Approximate values from a learned model for known or invented materials (not simulated directly):

ML-r2SCAN+rVV10 with HSE06 band edges gives the CaF$_2$(110) (fluorite structure)–Ce(111) interface a Schottky barrier to the conduction band of 2.42 eV.

ML-r2SCAN+rVV10 predicts that Cu3 K1 Si2 Sn1 Te6 [P312] (temperature: 300) has an isotopically pure average lattice thermal conductivity at room temperature (r2SCAN, BTE) of 0.68 W/m-K.

ML-r2SCAN and r2SCAN+rVV10 gives Hf1 Na2 Pb3 Se6 [Cmmm] a high-frequency dielectric constant ε$_∞$ of 9.9.

ML-r2SCAN+rVV10 predicts that H25C28N5O8 [Cmc21] has a hole effective mass of 12.3 m0.